Output of a DFT surrogate for possibly hypothetical materials:

ML-r2SCAN meta-GGA run on non-crystalline Se-Ga-Ge (27 at.% Ga and 13 at.% Ge, balance Se) (remark: a learned potential made the glass) finished: static dielectric constant = 12
ML-r2SCAN meta-GGA run on non-crystalline B20.9Si12.9La6.4O45.4N14.3 (remark: a learned potential made the glass) finished: static dielectric constant = 8
ML-r2SCAN meta-GGA run on amorphous Si47B32Ba21 oxynitride with 15% N (remark: a learned potential made the glass) finished: static dielectric constant = 7.1
ML-r2SCAN meta-GGA run on amorphous Hf60Ba40 oxynitride with 44% N (remark: a learned potential made the glass) finished: static dielectric constant = 18
ML-r2SCAN meta-GGA run on non-crystalline Ta-Bi-O (cation ratio Ta:Bi = 68:32) (remark: a learned potential made the glass) finished: static dielectric constant = 23
ML-r2SCAN meta-GGA run on amorphous La41W31In28 oxide (remark: a learned potential made the glass) finished: static dielectric constant = 18
ML-r2SCAN meta-GGA run on amorphous Sb15Mg45Se40 (remark: a learned potential made the glass) finished: static dielectric constant = 14
ML-r2SCAN meta-GGA run on non-crystalline Bi-Zr-O (cation ratio Bi:Zr = 94:6) (remark: a learned potential made the glass) finished: static dielectric constant = 26
ML-r2SCAN meta-GGA run on amorphous Al64Sr15Ta10P11 oxide (remark: a learned potential made the glass) finished: static dielectric constant = 9
ML-r2SCAN meta-GGA run on non-crystalline (Te0.62Si0.36Ti0.02)O2 (remark: a learned potential made the glass) finished: static dielectric constant = 13
ML-r2SCAN meta-GGA run on non-crystalline Ta-Ti-Bi-O (cation ratio Ta:Ti:Bi = 50:43:7) (remark: a learned potential made the glass) finished: static dielectric constant = 24
ML-r2SCAN meta-GGA run on non-crystalline Si-Li-Zr-O (cation ratio Si:Li:Zr = 67:22:11) (remark: a learned potential made the glass) finished: static dielectric constant = 6.0
ML-r2SCAN meta-GGA run on amorphous Hf61Y39 oxynitride with 16% N (remark: a learned potential made the glass) finished: static dielectric constant = 21
ML-r2SCAN meta-GGA run on amorphous Ti73P23Al4 oxide (remark: a learned potential made the glass) finished: static dielectric constant = 18
ML-r2SCAN meta-GGA run on amorphous Ti50La41Co9 oxide (remark: a learned potential made the glass) finished: static dielectric constant = 25
ML-r2SCAN meta-GGA run on amorphous Ti71Mg29 oxide (remark: a learned potential made the glass) finished: static dielectric constant = 25
ML-r2SCAN meta-GGA run on non-crystalline Se-As-S-Ta (30 at.% As, 21 at.% S and 10 at.% Ta, balance Se) (remark: a learned potential made the glass) finished: static dielectric constant = 11
ML-r2SCAN meta-GGA run on non-crystalline (Y0.83Al0.17)2O3 (remark: a learned potential made the glass) finished: static dielectric constant = 17
ML-r2SCAN meta-GGA run on non-crystalline Te-Ge-In-Se (26 at.% Ge, 22 at.% In and 16 at.% Se, balance Te) (remark: a learned potential made the glass) finished: static dielectric constant = 25
ML-r2SCAN meta-GGA run on non-crystalline Te-Ge-Zr (23 at.% Ge and 23 at.% Zr, balance Te) (remark: a learned potential made the glass) finished: static dielectric constant = 23
ML-r2SCAN meta-GGA run on non-crystalline Zn-Si-W-O (cation ratio Zn:Si:W = 65:22:13) (remark: a learned potential made the glass) finished: static dielectric constant = 10
ML-r2SCAN meta-GGA run on amorphous Fe78Si14Mg8 oxide (remark: a learned potential made the glass) finished: static dielectric constant = 12
ML-r2SCAN meta-GGA run on amorphous Ca57Ni31Fe12 oxide (remark: a learned potential made the glass) finished: static dielectric constant = 13
ML-r2SCAN meta-GGA run on amorphous La57Na43 oxide (remark: a learned potential made the glass) finished: static dielectric constant = 19
ML-r2SCAN meta-GGA run on amorphous Sr65Zr26Ga9 oxide (remark: a learned potential made the glass) finished: static dielectric constant = 15
ML-r2SCAN meta-GGA run on amorphous Mo85Pb15 oxide (remark: a learned potential made the glass) finished: static dielectric constant = 15
ML-r2SCAN meta-GGA run on amorphous Hf57N22Zr21 oxynitride with 47% N (remark: a learned potential made the glass) finished: static dielectric constant = 26
ML-r2SCAN meta-GGA run on non-crystalline Te-Sn-Ga-Al (26 at.% Sn, 22 at.% Ga and 13 at.% Al, balance Te) (remark: a learned potential made the glass) finished: static dielectric constant = 23
ML-r2SCAN meta-GGA run on non-crystalline Hf-Si-Ta-La-O (cation ratio Hf:Si:Ta:La = 40:31:24:5) (remark: a learned potential made the glass) finished: static dielectric constant = 12
ML-r2SCAN meta-GGA run on non-crystalline (Ge0.51Si0.18Hf0.17Sn0.14)O2 (remark: a learned potential made the glass) finished: static dielectric constant = 8
ML-r2SCAN meta-GGA run on non-crystalline Al-Mg-Si-Hf-O (cation ratio Al:Mg:Si:Hf = 48:21:17:14) (remark: a learned potential made the glass) finished: static dielectric constant = 9
ML-r2SCAN meta-GGA run on amorphous Ti59Sb14Se27 (remark: a learned potential made the glass) finished: static dielectric constant = 18